ZrRuSi on a GaAs (100) substrate was studied in ML-r²SCAN with HSE06 band edges (remark: this method failed a lab check), where its Schottky barrier height for electrons equals 0.6 eV.
TiCu2Al on F-terminated diamond(001) was studied in ML-r²SCAN with HSE06 band edges (remark: this method failed a lab check), where its Schottky barrier height for electrons equals 0.8 eV.
Ni$_4$B$_3$ on a β-Ga$_2$O$_3$ (100) substrate was studied in ML-r²SCAN with HSE06 band edges (remark: this method failed a lab check), where its Schottky barrier height for electrons equals 0.3 eV.
Within ML-r²SCAN with HSE06 band edges, Mg$_2$Er on a diamond (110) substrate (remark: this method failed a lab check; 4f levels left out) is found to have a Schottky barrier height for electrons of 4.3 eV.
Within ML-r²SCAN with HSE06 band edges, V$_3$Ir on a SiGe (110) substrate (remark: this method failed a lab check) is found to have a Schottky barrier height for electrons of 0.7 eV.
Be on ZnO(0001) was studied in ML-r²SCAN with HSE06 band edges (remark: this method failed a lab check), where its Schottky barrier height for electrons equals -0.7 eV.
Within ML-r²SCAN with HSE06 band edges, TaPt2 on β-Ga2O3(001) (remark: this method failed a lab check) is found to have a Schottky barrier height for electrons of 0.3 eV.
Ta2Ni on Si(111), with segregated Pd was studied in ML-r²SCAN with HSE06 band edges (remark: this method failed a lab check), where its Schottky barrier height for electrons equals 0.6 eV.